# ML estimates for materials that may not exist

We ran ML-r2SCAN+rVV10 on TaHfSiOx glass (Ta:Hf:Si = 86:7:7) (remark: a learned potential made the glass) and found that its average coordination number of the cations is 5.52.

We ran ML-r2SCAN+rVV10 on SiSnZnOx glass (Si:Sn:Zn = 47:31:22) (remark: a learned potential made the glass) and found that its average coordination number of the cations is 4.55.

When hafnium zirconium titanium oxide glass (Hf0.83Zr0.09Ti0.08O2) is calculated with ML-r2SCAN+rVV10 (remark: a learned potential made the glass), the average coordination number of the cations is 6.40.

We ran ML-r2SCAN+rVV10 on NbLaBiSiOx glass (Nb:La:Bi:Si = 76:11:9:4) (remark: a learned potential made the glass) and found that its average coordination number of the cations is 5.76.

We ran ML-r2SCAN+rVV10 on TiCaTaOx glass (Ti:Ca:Ta = 71:22:7) (remark: a learned potential made the glass) and found that its average coordination number of the cations is 5.91.

When amorphous B61Ta23Ca16 oxynitride with 24% N is calculated with ML-r2SCAN+rVV10 (remark: a learned potential made the glass), the average coordination number of the cations is 4.21.

When Si-Mg-O-N glass (cation ratio Si:Mg = 68:32, N/(N+O) = 0.3) is calculated with ML-r2SCAN+rVV10 (remark: a learned potential made the glass), the average coordination number of the cations is 4.22.

We ran ML-r2SCAN+rVV10 on amorphous Al66Te27Mg7 oxide (remark: a learned potential made the glass) and found that its average coordination number of the cations is 4.46.

We ran ML-r2SCAN+rVV10 on GaLiPOx glass (Ga:Li:P = 80:11:9) (remark: a learned potential made the glass) and found that its average coordination number of the cations is 4.44.

When HfAlSiGaOx glass (Hf:Al:Si:Ga = 57:20:17:6) is calculated with ML-r2SCAN+rVV10 (remark: a learned potential made the glass), the average coordination number of the cations is 5.49.

When amorphous Ti77Sr14Ta9 oxide is calculated with ML-r2SCAN+rVV10 (remark: a learned potential made the glass), the average coordination number of the cations is 5.98.

We ran ML-r2SCAN+rVV10 on amorphous La35Hf33Fe18Lu14 oxide (remark: a learned potential made the glass) and found that its average coordination number of the cations is 6.21.